Rough figures, taken from calculations and perturbed at random

Cl migration by the vacancy mechanism in ZrSiO4 (I41/amd) (zircon-type, on O's site, paired with a vacancy of O, charge +1) was studied in approximate r2SCAN (remark: At the highest saddle the closed shell isn't the lowest electronic state), where its migration barrier (in all three dimensions) equals 4.94 eV. C_int in fcc Au was studied in approximate r2SCAN, where its migration barrier (in all three dimensions) equals 1.12 eV. Within approximate r2SCAN, Ru in interstitial configuration in the +2 charge state in ZnS (zinc-blende) (remark: If the spin changes on the way, to 2 unpaired electrons, the barrier in r2SCAN in the smaller cell could be as low as 1.80 eV; If the spin changes on the way, to 4 unpaired electrons, the barrier in r2SCAN could be as low as 1.71 eV; If the spin changes on the way, to 4 unpaired electrons, the barrier in HSE06 could be as low as 1.87 eV) is found to have a long-range migration barrier (in all three dimensions) of 2.5 eV. Within approximate r2SCAN, diffusing Co interstitials with charge 0 in rhombohedral LaAlO3 (unpaired electrons: 1) is found to have a migration barrier (in all three dimensions) of 1.64 eV. Hf_i^+2 in MgO (Fm-3m) (rock-salt, unpaired electrons: 2) was studied in approximate r2SCAN (remark: If the spin changes on the way, to 0 unpaired electrons, the barrier in r2SCAN could be as low as 0.82 eV; If the spin changes on the way, to 0 unpaired electrons, the barrier in HSE06 could be as low as 0.78 eV), where its diffusion barrier (in all three dimensions) equals 2.12 eV. Nb_Ta–V_Ta pair in Ta (Im-3m) (bcc) was studied in approximate r2SCAN, where its migration enthalpy (in all three dimensions) equals 1.13 eV. Within approximate r2SCAN, Sb migration by the interstitial mechanism in SrTiO3 (I4/mcm) (tetragonal, charge +5) is found to have a hopping barrier for long-range diffusion (in all three dimensions) of 3.26 eV. The Mn interstitial in charge state 0 in Si2N2O (orthorhombic, unpaired electrons: 3) was studied in approximate r2SCAN (remark: In HSE06 the form with 5 unpaired electrons is 0.12 eV lower, and its own barrier is 0.47 eV), where its migration energy (along [0 0 1]) equals 0.14 eV.